# Properties predicted by machine learning for materials that may not exist (not calculations)

an ML model of the study of adsorption in HSE06 (starting from r²SCAN's structures) run on CaRh3GeSi (P-6m2), (11-20) surface finished: E_ads(H) from HSE06 = -0.88 eV
ML-RPBE run on Ni₂BeAl (P4/mmm), (102) face finished: RPBE-calculated adsorption energy E_ads for OH = -0.66 eV
ML-RPBE run on Si₄Se (P4̄2₁c), (112) face finished: RPBE ΔE_ads(*H) = -0.51 eV
ML-r²SCAN run on Y2FeCoSi4 (Amm2), (011) surface finished: oxygen adsorption energy calculated with the r²SCAN functional = -1.95 eV
ML-r²SCAN run on ZrTaB₄ (P6/mmm), (101̄2) face finished: carbon adsorption energy calculated with the r²SCAN functional = 1.92 eV
ML-r²SCAN run on PdS (P4₂/m), (210) face finished: energy of adsorption of CO (r²SCAN meta-GGA) = -1.40 eV
an ML model of the study of adsorption in HSE06+D4 (starting from r²SCAN+rVV10's structures) run on InSn₂Te₃ (P3̄m1), (011̄1) face finished: O adsorption energy (HSE06+D4) = 1.21 eV
an ML model of the study of adsorption in HSE06+D4 (starting from r²SCAN's structures) run on ZnBe2Se3 (Cc), (20-1) surface finished: CO adsorption energy (HSE06+D4) = -0.67 eV